ML estimates for materials that may not exist:

Task: estimate the ML-r²SCAN+rVV10 result for the (101̄) surface plane of triclinic Ag5 As1 Se4 (P1).
Answer: surface formation energy 0.4 J/m^2

Q: What does ML-DFT (r2SCAN) give for the (105) surface plane of tetragonal ordered Ba₀.₂Ca₀.₈Zn (P4/mmm)?
A: The surface formation energy is 0.7 J/m^2.